Estimated by a model fitted to DFT

estimated r2SCAN+rVV10 run on NiTe2(0001) deposited on SrMg(111) finished: ideal work of separation = 1.72 J/m²
estimated r2SCAN+rVV10 run on Ru(0001) deposited on FeCo(110) finished: ideal work of separation = 5.26 J/m²
estimated r2SCAN+rVV10 run on Cs(100) deposited on Ir(100) finished: ideal work of separation = 1.71 J/m²
estimated r2SCAN+rVV10 run on PtGe2(110) deposited on BaSnO3(100) (remark: this method failed a lab check: work of separation) finished: ideal work of separation = 1.29 J/m²
estimated r2SCAN+rVV10 run on Ir(001) on TiAl-ended Ti3AlN(111) (antiperovskite structure) (remark: this method has passed no lab check, and failed one on pairs that react) finished: ideal work of separation = 6.53 J/m²
estimated r2SCAN+rVV10 run on SrF2(110) deposited on Ca2V2O7(001) finished: ideal work of separation = 0.7 J/m²
estimated r2SCAN+rVV10 run on cubic GaN(111)A deposited on RbSmO2(0001) finished: ideal work of separation = 0.61 J/m²
estimated r2SCAN+rVV10 run on ZrSi(001) deposited on Pm(0001) finished: ideal work of separation = 2.47 J/m²
estimated r2SCAN+rVV10 run on Hf5Te4(110) deposited on Co2FeSi(100) finished: ideal work of separation = 2.22 J/m²
estimated r2SCAN+rVV10 run on Fm-3m ThN(111) on P63/mmc GaS(0001) (remark: this method failed a lab check: work of separation) finished: ideal work of separation = 1.73 J/m²
estimated r2SCAN+rVV10 run on P4/mmm FePt(001) on R-3m Sb(0001) finished: ideal work of separation = 2.39 J/m²
estimated r2SCAN+rVV10 run on TiH2(101) deposited on HfMo2(111) finished: ideal work of separation = 4.22 J/m²
estimated r2SCAN+rVV10 run on CaZnF4(001) deposited on Tm2O2S(01-11) finished: ideal work of separation = 1.04 J/m²
estimated r2SCAN+rVV10 run on NbSb2(001) deposited on cubic BN(110) (remark: this method failed a lab check: work of separation) finished: ideal work of separation = 1.87 J/m²
estimated r2SCAN+rVV10 run on Ta4N5(001) deposited on Nb4N5(001) finished: ideal work of separation = 2.86 J/m²
estimated r2SCAN+rVV10 run on LaMg3(111) deposited on SrGa4(112) finished: ideal work of separation = 1.75 J/m²